formula  symmetry  theory  remark  estimated bandgap [eV]
ReMoBaKO8  Pnnm, #58  an ML model of an optimally tuned hybrid with spin-orbit coupling  -  6.0
Sb6H26C27N4  Cmcm, #63  ML-HSE06  -  1.8
CaYAl3O7  P21  ML-HSE06  -  6.0
Ni4P3Te5  R3  ML-HSE06  -  0.0
Ge2AmTe3  P-3m1, #164  ML-HSE06  -  0.0
CdK4P2  R-3m, #166  ML-HSE06  -  1.5
Be7Sn8BiAs16  I4mm  ML-HSE06  -  0.0
Hg2Ag2Rb4SCl8  P21, #4  ML-HSE06  -  2.7
Cd3PtO6H6F2  C2/m, #12  ML-HSE06  -  3.4
PaRb3Te4  Cmmm, #65  ML-G0W0 with spin-orbit coupling  -  1.9
V3InO9  P21/m, #11  ML-HSE06  -  3.7
CsEr2Cu3Se5  Pm-3  ML-DD-RSH-CAM  4f levels left out  2.5
Bi4As4O11S  P-1, #2  ML-DD-r2SCANH with spin-orbit coupling  -  3.1
InLaSrO4  Pmc21, #26  ML-HSE06  -  4.4
Ag9Hf6As2P  P-62m, #189  ML-HSE06  -  0.0
AgSrTe2S4  Cmmm, #65  ML-HSE06  -  0.0